Formula  Symmetry  System  Method  Remark  Result
Pd(001)/Mo2N(101) interface  -  -  ML-r2SCAN+rVV10  this method failed a lab check  ideal work of separation 3.67 J/m^2
YAg2P2  I4/mmm  -  ML-r²SCAN  -  bulk modulus B0 99 GPa
Pm-3m YAg(110) on P-4m2 Ga2AsP(112) [zincblende (110)]  -  -  ML-r2SCAN+rVV10  this method failed a lab check  ideal work of separation 2.07 J/m^2
YPdSn3  Cmmm  (131) surface  ML-r²SCAN  -  WF 4.15 eV
KNiF3(100) on MgGeP2(001)  -  -  ML-r2SCAN+rVV10  this method failed a lab check  ideal work of separation 1.22 J/m^2
Sc3WN5  C2/m  -  ML-r²SCAN  -  isotope-pure κph at room temperature, averaged over directions (BTE, r2SCAN) 9.5 W/(m K)
La3AsTe3  I4_132  -  ML-r2SCAN and r2SCAN+rVV10  -  optical permittivity ε_opt 9.5
CoCrN2  P-4m2  (111) surface  an ML model of the study of adsorption in HSE06 (starting from r2SCAN+rVV10's structures)  -  DFT-HSE06 adsorption energy of atomic sulfur -0.90 eV
amorphous Ti-Te-O (cation ratio Ti:Te = 52:48)  -  -  ML-r2SCAN+rVV10  a learned potential made the glass  formation energy E_f -2.23 eV atom⁻¹
CaCd2S3  Cc  -  ML-r2SCAN+rVV10  -  shear modulus G 9.4 GPa
amorphous Te82Si18 oxide  -  -  ML-r²SCAN  a learned potential made the glass  static relative permittivity 18.2
Nb2CSe2 (2L)  -  -  ML-r2SCAN+rVV10  this method failed a lab check  W_sep 0.386 J/m^2
Pd2Te  P-3m1  Pd and Te on each other's sites, charge: 0  ML-r2SCAN+rVV10  -  close anti-site pair energy 2.25 eV
GaSb/Mg0.5625Hg0.4375Te heterojunction, pseudomorphic on CdSe(001)  -  -  ML-HSE06 + SOC  this method failed a lab check  Ec(Hg0.4375Mg0.5625Te) - Ec(GaSb) 0.00 eV
LiSbGe2O6  P21/c  -  ML-r2SCAN+U  -  formation energy per atom -1.82 eV atom⁻¹
MgNi2Ge  P6_3/mmc  -  ML-r²SCAN  -  resistivity ρ at 300 K 9.7 μΩ cm